According to ML-DFT-r2SCAN, the (01-12) surface of Mg3WO6 (space group R-3) (from the bulk band edges) has an ionization energy of 6.3 eV.

At the ML-DFT-r2SCAN level, a single tantalum impurity atom in Rh (space group Fm-3m) shows a heat of solution with respect to the pure elemental solute of -2.3 eV.

At the ML-DFT-HSE06 level, Se_i in AlW14Se23S7 (space group P3m1) (remark: further charges may be stable) shows an ε(+/0) − Ev of 0.2 eV.

According to ML-RPBE, the (010) surface of BaPb8O16 (space group Pbcn) has a CO adsorption energy (RPBE) of -0.5 eV.

At the ML-DFT-r2SCAN level, NaLa4AuO8 (space group Cmmm) (absolute temperature 300 K) shows a phonon thermal conductivity of the isotopically pure crystal of 5 W/(m K).

According to ML-DFT-r2SCAN, the (1 1 0) surface plane of YAl2N3 (space group Cmc2_1) has an ionization energy of 4.3 eV.

At the ML-DFT-r2SCAN level, the Mg–Zr antisite pair in Zr5MgSi (space group P4/mmm) (charge: 0) shows an energy required to interchange two atoms on nearby lattice sites of 0.4 eV.

According to ML-r²SCAN+rVV10 with HSE06 band edges, monolayer BiOCl/TiTe2 (remark: this method failed a lab check) has an electron injection barrier of 0.3 eV.

At the ML-DFT-HSE06 level, YMnInO5 (space group Pbam) shows an ε∞ of 4.9.

At the ML-DD-RSH-CAM level, Li_Sr in Sr2SiO4 (space group P2_1/c) (remark: further charges may be stable) shows an ε(0/-) − Ev of 2.3 eV.

According to ML-DFT-r2SCAN, VPd3 on InP(001) has an interface energy per unit area of -0.1 J m⁻².

According to ML-r²SCAN+rVV10 with HSE06 band edges, As_Se in Sc2SnSe4 (space group Pnma) (in the growth limit that most favours this defect) (remark: further charges may be stable) has a midgap formation energy of 0.6 eV.

At the ML-r²SCAN+rVV10 with HSE06 band edges level, an Yb(111) contact to Na2Te(111) (remark: this method failed a lab check) shows an electron injection barrier of 0.0 eV.

At the ML model of a dielectric-dependent hybrid + SOC level, Sr0.5Ca0.5TiO3/LaAl0.25In0.75O3 on SrTiO3(001) (remark: this method failed a lab check) shows a ΔEc (LaAl0.25In0.75O3 relative to Sr0.5Ca0.5TiO3) of 1.9 eV.

At the ML-DFT-r2SCAN level, a-SiO2/a-HfO2 (oxide layer: 50% La + 50% Nb, 3.6×10¹⁴ cations/cm²) (remark: a learned potential made the glass; this method failed a lab check; the HfO2 is largely crystalline) shows a threshold voltage shift of -0.37 V.

At the ML-r²SCAN+rVV10 level, amorphous Hf79Zr21 oxynitride with 9% N (remark: a learned potential made the glass) shows a dens. of 8.8 g/cm3.